Machine-learning estimates, not calculations

Formula, Space group, Case, Method, Result
wurtzite GaN, P63mc, C on N's site next to interstitial Ni, ML-estimated HSE, "binding energy Eb (C_N′ + Ni_i^• ⇌ (C_N–Ni_i)^×, positive = bound) 1.03 eV"
wurtzite BeO, P63mc, Cu–I defect pair (Cu_Be–I_O), ML-HSE, "binding energy Eb (neutral pair from neutral constituents, positive = bound) 6.09 eV"
HfO2, Pca21, C–In defect pair (C_O–In_Hf), ML-estimated HSE, "binding energy Eb (C_O^•••••• + In_Hf′ ⇌ (C_O–In_Hf)^•••••, positive = bound) 1.55 eV"
InGaZnO4, P2/m, "Hf–Be defect pair (Hf_Zn–Be_i), ordered alloy phase", estimated HSE, "binding energy Eb (neutral pair from neutral constituents, positive = bound) -0.72 eV"
zincite (ZnO), -, Hf–Li defect pair (Hf_Zn–Li_i), estimated HSE, "binding energy Eb (Hf_Zn^•• + Li_i^• ⇌ (Hf_Zn–Li_i)^•••, positive = bound) -0.93 eV"
4H-SiC, P63mc, B on Si's site next to Sn on C's site, ML-predicted HSE, "binding energy Eb (B_Si′ + Sn_C^× ⇌ (B_Si–Sn_C)′, positive = bound) 1.32 eV"
zinc-blende GaP, -, N–Se defect pair (N_P–Se_P), ML-estimated HSE, "binding energy Eb (Fermi energy at the valence band edge, positive = bound) 0.04 eV"
2H-WS2, P63/mmc, Cl–Mn defect pair (Cl_i–Mn_i), ML-estimated HSE, "binding energy Eb (neutral pair from neutral constituents, positive = bound) 1.09 eV"
diamond cubic Si, Fd-3m, Ag on Si's site next to Au on Si's site, surrogate HSE, "binding energy Eb (neutral pair from neutral constituents, positive = bound) 1.72 eV"
α-quartz SiO2, P3221, Be on Si's site next to Ga on Si's site, estimated HSE, "binding energy Eb (Be_Si′ + Ga_Si′ ⇌ (Be_Si–Ga_Si)′′, positive = bound) -0.25 eV"
alpha-Al2O3, -, Be–Si defect pair (Be_Al–Si_O), surrogate HSE, "binding energy Eb (Be_Al′ + Si_O′ ⇌ (Be_Al–Si_O)′′, positive = bound) 0.01 eV"
cubic diamond (C), -, Al–F defect pair (Al_C–F_C), ML-estimated HSE, "binding energy Eb (Fermi energy at the valence band edge, positive = bound) 4.67 eV"
β-Si3N4, -, H–Mn defect pair (H_i–Mn_i), ML-HSE, "binding energy Eb (H_i^• + Mn_i^× ⇌ (H_i–Mn_i)^•, positive = bound) 1.17 eV"
ordered Hf0.5Zr0.5O2, Pc, "Sc–W defect pair (Sc_Hf–W_Zr), ordered alloy phase", ML-estimated HSE, "binding energy Eb (Sc_Hf′ + W_Zr^• ⇌ (Sc_Hf–W_Zr)^×, positive = bound) 0.31 eV"
cubic Sc2O3, Ia-3, Al on Sc's site next to interstitial C, ML-HSE, "binding energy Eb (Al_Sc^× + C_i′ ⇌ (Al_Sc–C_i)′, positive = bound) 0.68 eV"
ZrSiO4, I41/amd, In on Si's site next to Mg on Si's site, surrogate HSE, "binding energy Eb (In_Si^• + Mg_Si^• ⇌ (In_Si–Mg_Si)^••, positive = bound) 0.51 eV"
wurtzite AlN, P63mc, Na–Be defect pair (Na_Al–Be_i), estimated HSE, "binding energy Eb (Na_Al′′ + Be_i^•• ⇌ (Na_Al–Be_i)^×, positive = bound) 3.38 eV"
zinc-blende BAs, -, F–Ta defect pair (F_As–Ta_B), ML-estimated HSE, "binding energy Eb (neutral pair from neutral constituents, positive = bound) 2.86 eV"
alpha-quartz GeO2, P3121, S–Y defect pair (S_O–Y_Ge), ML-predicted HSE, "binding energy Eb (S_O^•• + Y_Ge^• ⇌ (S_O–Y_Ge)^•••, positive = bound) 3.02 eV"
zinc-blende SiGe, F-43m, "N on Si's site next to Sb on Si's site, an ordered alloy", ML-HSE, "binding energy Eb (neutral pair from neutral constituents, positive = bound) 0.99 eV"
rutile SnO2, -, Ni–O defect pair (Ni_i–O_i), estimated HSE, "binding energy Eb (Ni_i^•• + O_i^× ⇌ (Ni_i–O_i)^••, positive = bound) 0.53 eV"
antiferrodistortive SrTiO3, -, La–S defect pair (La_Sr–S_O), ML-estimated HSE, "binding energy Eb (La_Sr^• + S_O^•••••• ⇌ (La_Sr–S_O)^•••••••, positive = bound) -0.27 eV"
bixbyite In2O3, Ia-3, La on In's site next to interstitial O, ML-predicted HSE, "binding energy Eb (neutral pair from neutral constituents, positive = bound) 0.51 eV"
zinc-blende GaAs, F-43m, Sn–W defect pair (Sn_Ga–W_Ga), ML-HSE, "binding energy Eb (Fermi energy at the conduction band edge, positive = bound) 0.31 eV"
CuAu-I ordered InGaAs2, P-4m2, "Y on Ga's site next to Zn on Ga's site, an ordered alloy", ML-predicted HSE, "binding energy Eb (neutral pair from neutral constituents, positive = bound) 0.05 eV"
cubic Y2O3, -, pair made of C at the O position and an interstitial vanadium atom, surrogate HSE, "binding energy Eb (C_O′ + vanadium_i^• ⇌ (C_O–vanadium_i)^×, positive = bound) 2.15 eV"
β-Ga2O3, C2/m, As on Ga's site next to In on Ga's site, ML-HSE, "binding energy Eb (As_Ga^•• + In_Ga^× ⇌ (As_Ga–In_Ga)^••, positive = bound) 0.05 eV"
HfSiO4, I41/amd, Ba on Hf's site next to Ti on Hf's site, ML-estimated HSE, "binding energy Eb (Ba_Hf^× + Ti_Hf^× ⇌ (Ba_Hf–Ti_Hf)^×, positive = bound) 0.67 eV"
2H-WSe2, -, F–S defect pair (F_Se–S_Se), ML-estimated HSE, "binding energy Eb (F_Se′ + S_Se^× ⇌ (F_Se–S_Se)′, positive = bound) 0.19 eV"
baddeleyite (ZrO2), -, As–Cl defect pair (As_Zr–Cl_O), ML-estimated HSE, "binding energy Eb (Fermi energy at mid-gap, positive = bound) 0.84 eV"
ZnTe, F-43m, Mo–H defect pair (Mo_Zn–H_i), ML-estimated HSE, "binding energy Eb (neutral pair from neutral constituents, positive = bound) 1.38 eV"